# A fitted model's guesses (not first-principles results)

HfScGe21P27Pd24 (space group Pc), (100) surface by ML-r2SCAN meta-GGA -> E_surf 0.89 J/m^2
Mg2Sc3VS8 (space group R-3m), (01-18) surface by ML-r2SCAN+rVV10 -> E_surf 0.83 J/m^2
NpSc2Na3S6 (space group C2/m, No. 12), (001) slab by ML-r2SCAN+rVV10 -> E_surf 0.70 J/m^2
CuPoO3 (space group Pna2_1, No. 33), (011) slab by ML-r2SCAN meta-GGA -> E_surf 0.67 J/m^2
Zn4YCa2Si4 (space group Immm, No. 71), (100) slab by ML-r2SCAN meta-GGA -> E_surf 1.14 J/m^2
Ta7MoSi16 (space group P222), (311) surface by ML-r2SCAN meta-GGA -> E_surf 1.99 J/m^2
Ni2ScB (space group P6_222, No. 180), (10-11) slab by ML-r2SCAN meta-GGA -> E_surf 2.19 J/m^2
magnesium selenide (space group Fm-3m, No. 225), (211) slab by ML-r2SCAN+rVV10 -> E_surf 0.77 J/m^2
lithium iron(III) oxide (space group Fdd2, No. 43), (100) slab by ML-r2SCAN meta-GGA -> E_surf 0.98 J/m^2
In4AgCr (space group Cmcm, No. 63), (100) slab by ML-r2SCAN meta-GGA -> E_surf 0.69 J/m^2
TaNdNaKO5 (space group P4/nmm, No. 129), (112) slab by ML-r2SCAN meta-GGA -> E_surf 0.79 J/m^2
Cu2Au3S3 (space group P-1), (001) surface by ML-r2SCAN meta-GGA -> E_surf 0.29 J/m^2
YGeAsO6 (space group P312), (10-11) surface by ML-r2SCAN meta-GGA -> E_surf 1.21 J/m^2
Sc2CaS4 (space group Cmcm, No. 63), (023) slab by ML-r2SCAN meta-GGA -> E_surf 0.69 J/m^2
Sn17Se8 (space group P2, No. 3), (010) slab by ML-r2SCAN meta-GGA -> E_surf 0.31 J/m^2
Tl2MnHf2S6 (space group C2/m), (100) surface by ML-r2SCAN meta-GGA -> E_surf 0.18 J/m^2
GeSb2O7 (space group Pnma), (210) surface by ML-r2SCAN meta-GGA -> E_surf 1.16 J/m^2
Sc5InAl2 (space group I4/mcm), (112) surface by ML-r2SCAN meta-GGA -> E_surf 1.39 J/m^2
HfCuAg2H3C2 (space group Pmmm, No. 47), (011) slab by ML-r2SCAN meta-GGA -> E_surf 0.56 J/m^2
PdPb15O32 (space group I4, No. 79), (110) slab by ML-r2SCAN meta-GGA -> E_surf 0.88 J/m^2
NbTiInO6 (space group P4_2nm, No. 102), (110) slab by ML-r2SCAN meta-GGA -> E_surf 0.93 J/m^2
strontium monosilicide (space group Cmcm, No. 63), (001) slab by ML-r2SCAN meta-GGA -> E_surf 0.66 J/m^2
Zr2In (space group I4/mmm), (101) surface by ML-r2SCAN meta-GGA -> E_surf 1.67 J/m^2
Ga2MgSiN4 (space group P-1, No. 2), (001) slab by ML-r2SCAN+rVV10 -> E_surf 2.06 J/m^2
NiLa2SrTe5 (space group P4/nmm, No. 129), (111) slab by ML-r2SCAN+rVV10 -> E_surf 0.56 J/m^2
C22H44N2O4 (space group P-1, No. 2), (010) slab by ML-r2SCAN+rVV10 -> E_surf 0.14 J/m^2
AlRa2GeP (space group P2_1/m, No. 11), (10-1) slab by ML-r2SCAN+rVV10 -> E_surf 0.54 J/m^2
Al2In3ZnC6 (space group P31m, No. 157), (0001) slab by ML-r2SCAN meta-GGA -> E_surf 0.29 J/m^2
Ga2SiO3 (space group P-31m), (2-1-12) surface by ML-r2SCAN meta-GGA -> E_surf 0.35 J/m^2
Hf8Ca8S21O3 (space group Pnma, No. 62), (100) slab by ML-r2SCAN+rVV10 -> E_surf 0.82 J/m^2
Th6Re2C (space group P4/mmm), (201) surface by ML-r2SCAN+rVV10 -> E_surf 1.37 J/m^2
Zr2TaRh (space group P4/mmm), (001) surface by ML-r2SCAN meta-GGA -> E_surf 1.89 J/m^2